ML-DFT-r2SCAN predicts that the calcium palladium tin silicide Ca2Pd4Sn3Si (P-4m2, No. 115) has a bulk modulus K of 89 GPa.

ML-DFT-r2SCAN predicts that the sodium magnesium titanium phosphide Na2Mg3TiP8 (Ibam, No. 72) has a bulk modulus K of 41.4 GPa.

ML-DFT-r2SCAN gives Mn6Nb2SiAs3 (I4/mmm, No. 139) a bulk modulus K of 99 GPa.

ML-r²SCAN+rVV10 predicts that KRb2Ra2NaO4 (P1, No. 1) has a bulk modulus K of 33.2 GPa.

ML-DFT-r2SCAN predicts that CTcO4 (I41/amd) has a bulk modulus K of 196 GPa.

ML-DFT-r2SCAN gives the La-Pd-Zn compound La2Pd12Zn5 (R-3m, No. 166) a bulk modulus K of 133 GPa.

ML-r²SCAN+rVV10 gives Si3Se4 (R-3m, No. 166) a bulk modulus K of 45.5 GPa.

ML-DFT-r2SCAN gives Y6Ta5C11 (R-3m) a bulk modulus K of 206 GPa.